Estimates from a network trained on simulations

Li₂MnHfO₄ [I-4m2, no. 119] was studied in ML-r2SCAN+U and HSE06, where its electronic permittivity equals 3.98. ScN₃ [I4/mcm, no. 140] was studied in ML-HSE06, where its predicted band gap equals 0.06 eV.